Within ML-DFT (r2SCAN), amorphous Sn66Ni15Ge14As5 (remark: a learned potential made the glass) is found to have a total dielectric constant (electronic + ionic) of 26.1. the interface of Sr0.5Ca0.5TiO3 with YInO3 on a (001) AgNbO3 substrate was studied in an ML model of a dielectric-dependent hybrid + SOC (remark: this method failed a lab check), where its conduction band lineup (YInO3 measured from Sr0.5Ca0.5TiO3) equals 1.32 eV. A (111) slab of Mo4K5AsO16 (space group P-1, no. 2) (from the bulk band edges) was studied in ML-DFT (r2SCAN), where its ionization energy equals 5.78 eV. Within ML-DFT (r2SCAN), WTc3Re2N3 (space group Pm, no. 6) is found to have a bulk modulus B_0 of 367 GPa. Within an ML model of a learned potential, amorphous Al2O3–SiO2–MgO (25.8 mol% Al2O3, 37.7 mol% SiO2, 36.5 mol% MgO) is found to have a density (d) of 2.67 g/cc. amorphous SiO2-TiO2-MgO (molar ratio 82:10:8) was studied in ML-hybrid DFT (HSE06) (remark: a learned potential made the glass), where its estimated electronic gap counting tail states equals 4.62 eV. amorphous Zn56Se23Sn21 oxide was studied in ML-r2SCAN+rVV10 (remark: a learned potential made the glass), where its mass per unit volume equals 5.56 g/cc. Within ML-DFT (r2SCAN), Mg3InAu4Ca2 (space group P-4m2, no. 115) is found to have an E_f of -0.61 eV atom⁻¹. Within ML-r2SCAN+U and HSE06, SnCo2O4 (space group Fd-3m, no. 227) is found to have an ε_∞ of 4.36. an amorphous SiO2/HfO2 gate stack with 50% Ta–50% Sn oxide dipole layer was studied in ML-DFT (r2SCAN) (remark: a learned potential made the glass; this method failed a lab check; the HfO2 is largely crystalline), where its change in threshold voltage equals -0.164 V. Within ML-DFT (r2SCAN), Ca4Ga2Si2O11 (space group C2) is found to have an ε_∞ of 3.32. Within ML-hybrid DFT (HSE06), Cs6In3GaO7 (space group P21/c) is found to have an ε_∞ of 3.60.